Surrogate-model predictions

* MgWO₄(1̄11) with a Fe(110) overlayer: ML-r2SCAN+rVV10 (remark: this method failed a lab check: a work of adhesion's change between two substrates) separation work 1.56 J m-2